Learned estimates of DFT results for possibly hypothetical materials

ML-r²SCAN run on largely disordered Al₃Pt gate electrode on amorphous ZrO₂, interfacial oxygen 7 nm⁻² (remark: a learned potential made the glass) finished: unrelaxed work of separation = 3.45 J m⁻²
ML-r²SCAN run on HfMg on amorphous HfO2 (remark: a learned potential made the glass) finished: unrelaxed work of separation = 2.37 J m⁻²
ML-r²SCAN run on crystalline AlCdN₂ gate electrode on amorphous Al₂O₃, interfacial oxygen 2 nm⁻² (remark: a learned potential made the glass) finished: unrelaxed work of separation = 2.67 J m⁻²
ML-r²SCAN run on PtTi gate electrode on amorphous Al₂O₃, interfacial oxygen 7 nm⁻² (remark: a learned potential made the glass) finished: unrelaxed work of separation = 3.12 J m⁻²
ML-r²SCAN run on crystalline Mo3W on amorphous Al2O3 with 4.5 O/nm² between them (remark: a learned potential made the glass) finished: unrelaxed work of separation = 1.92 J m⁻²
ML-r²SCAN run on Ti₃Mo gate electrode on amorphous HfO₂, interfacial oxygen 7 nm⁻² (remark: a learned potential made the glass) finished: unrelaxed work of separation = 3.37 J m⁻²
ML-r²SCAN run on crystalline ScZrN₂ gate electrode on amorphous HfO₂ (remark: a learned potential made the glass) finished: unrelaxed work of separation = 2.14 J m⁻²
ML-r²SCAN run on IrSr gate electrode on amorphous SiO₂ (remark: a learned potential made the glass) finished: unrelaxed work of separation = 1.98 J m⁻²
ML-r²SCAN run on Sc₃Be gate electrode on amorphous SiO₂ (remark: a learned potential made the glass) finished: unrelaxed work of separation = 3.83 J m⁻²
ML-r²SCAN run on crystalline WZrC₂ gate electrode on amorphous HfO₂, interfacial oxygen 7 nm⁻² (remark: a learned potential made the glass) finished: unrelaxed work of separation = 2.52 J m⁻²
ML-r²SCAN run on crystalline Ta₃Ir gate electrode on amorphous HfO₂ (remark: a learned potential made the glass) finished: unrelaxed work of separation = 3.60 J m⁻²
ML-r²SCAN run on Fe₃Y gate electrode on amorphous HfO₂ (remark: a learned potential made the glass) finished: unrelaxed work of separation = 3.12 J m⁻²